These notes report only estimates from a machine-learned model of what the named methods would give, not calculations or measurements. Some random noise has been added.

Based on surrogate r2SCAN+rVV10, the relaxed separation work for an overlayer of Ag (111) on Hf-terminated HfB2 (0001) with sulfur at 10.1 atoms per nm² at the buried interface (remark: this method has passed no lab check, and failed one on pairs that react) is estimated at 0.7 J m⁻².
Using surrogate r2SCAN, we find that the relaxed work of adhesion for ZrN (110) coated with Mo (110), with boron at an areal density of 5.6 nm^-2 at the boundary (remark: not checked against measurements) is 3.65 J m⁻².
Here the relaxed film-substrate work of separation for Bi (0001) bonded to HfSi2 (111) with 1.2e15 atoms/cm² of boron in between (remark: this method has passed no lab check, and failed one on pairs that react) is given by surrogate r2SCAN+rVV10 as 0.7 J m⁻².
The surrogate r2SCAN number for the relaxed film-substrate work of separation of the Rh (001)/polar orthorhombic hafnia-structured ZrO2 (100) interface after the addition of 1.00 ML of oxygen (remark: not checked against measurements) is 0.1 J m⁻².
